Properties predicted by machine learning for possibly hypothetical materials (not first-principles results)

According to ML-r2SCAN+rVV10, LaZnAs (space group I-43m) (at 300 K) has a frequency below which phonons contribute 50% of κ_L of 53.5 cm-1.

At the ML-r2SCAN+U+rVV10 level, CsZnBr₂Cl (space group P1̄, No. 2) (300 K) shows a frequency below which phonons contribute 50% of κ_L of 22.4 cm-1.

At the ML-r2SCAN level, Y21Sc3Al8S48 (space group P31m) (at 300 K) shows a frequency below which phonons contribute 50% of κ_L of 39.5 cm-1.

At the ML-r2SCAN+rVV10 level, BaCdTe2 (space group P-4m2) (at 300 K) shows a frequency below which phonons contribute 50% of κ_L of 32.3 cm-1.

At the ML-r2SCAN+rVV10 level, ZnInAlTe₄ (space group I4₁/amd, No. 141) (300 K) shows a frequency below which phonons contribute 50% of κ_L of 29.5 cm-1.

At the ML-r2SCAN level, La3SbSe3 (space group R3c) (at 300 K) shows a frequency below which phonons contribute 50% of κ_L of 48.8 cm-1.

At the ML-r2SCAN+rVV10 level, BaGeMgSe₃ (space group Pnma, No. 62) (300 K) shows a frequency below which phonons contribute 50% of κ_L of 37.2 cm-1.

According to ML-r2SCAN+U, BiFeTeO₆ (space group P3̄1c, No. 163) (300 K) has a frequency below which phonons contribute 50% of κ_L of 60.1 cm-1.

At the ML-r2SCAN level, Sr₂GaNbO₆ (space group Fm3̄m, No. 225) (300 K) shows a frequency below which phonons contribute 50% of κ_L of 150 cm-1.

According to ML-r2SCAN+rVV10, MgSe (space group P4₂/mnm, No. 136) (300 K) has a frequency below which phonons contribute 50% of κ_L of 51.9 cm-1.

At the ML-r2SCAN level, CsNbB2O6 (space group Pmn21) (at 300 K) shows a frequency below which phonons contribute 50% of κ_L of 95 cm-1.

According to ML-r2SCAN+rVV10, FrTl₄Cl₅ (space group Immm, No. 71) (300 K) has a frequency below which phonons contribute 50% of κ_L of 21.9 cm-1.

According to ML-r2SCAN+U, GaSbZrO6 (space group Amm2) (at 300 K) has a frequency below which phonons contribute 50% of κ_L of 85.0 cm-1.

According to ML-r2SCAN, AgCd2InSe4 (space group I-42m) (at 300 K) has a frequency below which phonons contribute 50% of κ_L of 21.5 cm-1.

At the ML-r2SCAN level, AgGaSeS (space group Cc) (at 300 K) shows a frequency below which phonons contribute 50% of κ_L of 33.9 cm-1.

According to ML-r2SCAN+U, CaZn3PtO6 (space group C2/m) (at 300 K) has a frequency below which phonons contribute 50% of κ_L of 60.1 cm-1.

According to ML-r2SCAN, BaCaOsO₈ (space group I4₁/a, No. 88) (300 K) has a frequency below which phonons contribute 50% of κ_L of 41.0 cm-1.

At the ML-r2SCAN+U level, NaMnInF₆ (space group P4₂nm, No. 102) (300 K) shows a frequency below which phonons contribute 50% of κ_L of 51.1 cm-1.

At the ML-r2SCAN level, LaF₃ (space group P6₃/m, No. 176) (300 K) shows a frequency below which phonons contribute 50% of κ_L of 56.6 cm-1.

At the ML-r2SCAN level, AgBSeS (space group Cc, No. 9) (300 K) shows a frequency below which phonons contribute 50% of κ_L of 50.2 cm-1.

According to ML-r2SCAN+rVV10, Ca₂GeTe₂Se₂ (space group P2₁/m, No. 11) (300 K) has a frequency below which phonons contribute 50% of κ_L of 34.3 cm-1.

At the ML-r2SCAN+U level, Mn₃W(PO₄)₆ (space group R3, No. 146) (300 K) shows a frequency below which phonons contribute 50% of κ_L of 58.0 cm-1.

At the ML-r2SCAN level, AsSe2 (space group Pa-3) (at 300 K) shows a frequency below which phonons contribute 50% of κ_L of 30.3 cm-1.

According to ML-r2SCAN, LiCd2Ge2SbP6 (space group C2) (at 300 K) has a frequency below which phonons contribute 50% of κ_L of 33.8 cm-1.